{"formula": "ML WSe2/Pt (111)", "xc": "ML-r2SCAN+rVV10 with HSE06 band edges", "remark": "this method failed a lab check", "φBn [eV]": 1.17}
{"formula": "monolayer ZrNCl on RhTe2", "xc": "ML-r2SCAN+rVV10 with HSE06 band edges", "remark": "this method failed a lab check", "φBn [eV]": 0.50}
{"formula": "ML BiOI/NiSi2 (110)", "xc": "ML-r2SCAN+rVV10 with HSE06 band edges", "remark": "this method failed a lab check", "φBn [eV]": -0.22}
{"formula": "ML WSSe (Se side down)/PtTe2", "xc": "ML-r2SCAN+rVV10 with HSE06 band edges", "remark": "this method failed a lab check", "φBn [eV]": 1.04}